In place of calculations or measurements, all entries below give a machine-learned model's estimate of what the named method would yield. Some random noise has been added.

The entry for Bi(0001) on NiSi(011) (MnP type) with Cl at a coverage of 2.43 ML between them (remark: this method has passed no lab check, and failed one on pairs that react) records the ML-r²SCAN+rVV10 interfacial work of separation as 0.6 J/m^2.
Within ML-r²SCAN, the segregation energy (negative when the best interface site is more stable than a site inside the semiconductor) for Ru at an interstitial site in the interfacial region of Hf2La2O7/Si(001) (remark: an idealized interface; a learned potential made the glass) comes to about -0.3 eV.
ML-HSE06 | a vanadium-for-indium substitution complexed with a boron-for-indium substitution in cubic indium(III) oxide | binding energy (neutral defects, positive means attraction) | about 1.35 eV
Note that the ML-HSE06 binding energy of the complex for neutral pair from neutral constituents (> 0 is attractive) for Hf on Al's site next to interstitial Zn in α-Al2O3 (R-3c) is about 0.0 eV.
ML-r²SCAN+rVV10 interfacial work of separation for Sn(100) on HfSi2(111) (C49 type) with 2.6e14 atoms/cm² of Cl between them (remark: this method has passed no lab check, and failed one on pairs that react): 0.8 J/m^2.
Property: pair binding energy (neutral pair from neutral constituents, positive if bound); system: Mn on Ge's site next to interstitial Sc in rutile GeO2 (P42/mnm); ML-HSE06 value: 3.7 eV.
ML-r²SCAN+rVV10 puts the relaxed adhesion energy (work per area to split the interface, minimized over which surface keeps the impurity) for the Ag(111)/TiSi2(001) (C49 structure) interface after the addition of 1.1e15 H atoms per square centimetre (remark: this method has passed no lab check, and failed one on pairs that react) at 1.2 J/m^2.
The ML-HSE06 value of the association energy for neutral defects (> 0 is attractive) for the Au_C-La_C complex in diamond (C) is 0.8 eV.
Density functional theory with ML-HSE06 puts the binding energy (positive if they attract) (between neutral defects) for the complex formed by the copper interstitial and tellurium on the oxygen site (Cuᵢ–Te_O) in monoclinic HfO₂ at 0.91 eV.
Within ML-HSE06, the binding energy of the complex (positive = bound) for neutral defects for an interstitial Cu atom neighboring an interstitial Zn atom in diamond cubic Si (Fd-3m, #227) comes to 0.1 eV.
According to ML-HSE06, the binding energy (neutral defects, positive means attraction) for a vacancy of Sc next to C on Sc's site in cubic Sc2O3 (Ia-3) equals 4.7 eV.
We consider an Ag–Zn defect pair (Ag<sub>i</sub>–Zn<sub>i</sub>) in AlN, for which the ML-HSE06 complex binding energy for neutral pair from neutral constituents (> 0 is attractive) is 1.41 eV.
Question: For the complex formed by a Li interstitial defect and a substitutional Ba impurity (Li(i)–Ba(Si)) in silicon, what is the pair binding energy (neutral pair from neutral constituents, energy released on pairing) in ML-HSE06? Answer: 1.66 eV.
Q: What is the ML-r²SCAN segregation energy per dopant atom for one Ru atom in an interstitial position at the interface between Os (hcp) and Si(001) (remark: an idealized interface)? A: -3.0 eV.
The short answer is that the ML-HSE06 pairing energy (neutral pair from neutral constituents, energy released on pairing) for a lanthanum-on-germanium substitution next to a magnesium-on-germanium substitution (La$_{Ge}$–Mg$_{Ge}$) in zinc-blende Si$_{0.5}$Ge$_{0.5}$ (an ordered alloy) is 1.54 eV.
With exchange and correlation described by ML-r²SCAN, the solute segregation energy (energy with the dopant at its preferred interface site less that with it in the semiconductor) for an interstitial Al atom at the boundary between SiGe(001) and a film of Pd3P (relaxed from COD 1539070) (remark: an idealized interface) is -2.6 eV.
If you need the binding energy for neutral defects (positive means attraction) for a defect pair of Nb incorporated on the Al sublattice and a La vacancy (Nb_{Al}–V_{La}) in rhombohedral AlLaO₃ (R3̄c), ML-HSE06 gives about 5.59 eV.
